Estimates, from a fitted model

# ML-estimated E_g [electron volts]; ML-estimated Debye temperature [K]
EuTl2GeSe3.2Te0.8: 1.43 143
Bi10S3O24: 3.29 244
Cr4Cd2GeSe2S8: 1.41 285
RbGdCdS3: 3.42 212
TeH2SeO6: 4.09 285
Na0.92Li0.08Br: 6.88 219
ScS1.5Se0.5: 1.54 335
RbSb1.6P0.4 (space group Fd-3m): 0.85 146